Surrogate-model predictions (not calculations).

| crystal | space group | case | functional | remark | result |
|---|---|---|---|---|---|
| germanium-arsenic-tellurium-selenium glass (10 at.% Ge, 30 at.% As, 37 at.% Te and 23 at.% Se) | - | - | ML-hybrid DFT (HSE06) | a learned potential made the glass | predicted gap without tail states 1.6 eV |
| amorphous Ge91Ta9 oxide | - | - | an ML model of a learned potential | - | ρ_mass 3.5 g/cm³ |
| cubic Bi2Mn3O9(301) slab | No. 197 | from the bulk band edges | ML-hybrid DFT (HSE06) | - | E_vac − E_VBM 7.0 eV |
| junction between lead metagermanate and PbTi0.75Ge0.25O3, (001) orientation, at the in-plane lattice constant of SrTiO3 | - | - | an ML model of a dielectric-dependent hybrid + SOC | this method failed a lab check | VBM of PbGeO3 relative to PbTi0.75Ge0.25O3 -0.3 eV |
| Ac3RuO7 | Cmc21 | neutral Ru vacancy, Ru-rich | ML-DFT (r2SCAN) | - | E_form 8.0 eV |
| bismuth oxybromide monolayer/tin(101) | - | - | ML-r²SCAN+rVV10 | - | unrelaxed work of adhesion 0.3 J m-2 |
| rhombohedral MgPd3O7 | No. 148 | temperature: 300 | ML-DFT (r2SCAN) | - | isotopically pure average lattice thermal conductivity at 300 K (r2SCAN, BTE) 51 W/mK |
| Ga6Si3Ge2B4O25 | P-1 | - | ML-DFT (r2SCAN) | - | hole effective mass 6 m_0 |
| silicon(110) with an IrSn overlayer | - | - | ML-r²SCAN with HSE06 band edges | this method failed a lab check | electron Schottky barrier 0.6 eV |
| BL MoSe | - | - | ML-r²SCAN+rVV10 | this method failed a lab check | work of separation 0.37 J m-2 |
| orthorhombic Sr2AlSbS5 | No. 36 | - | ML-DFT (r2SCAN) | - | electronic contribution to the dielectric constant from r2SCAN 6.2 |
| iron-silicon-oxygen-hydrogen glass (41 at.% Fe, 38 at.% Si, 7 at.% O and 14 at.% H, ρ = 2.879 g/cm³) | - | - | ML-r²SCAN+rVV10 | a learned potential made the glass | Young's modulus of elasticity 226 GPa |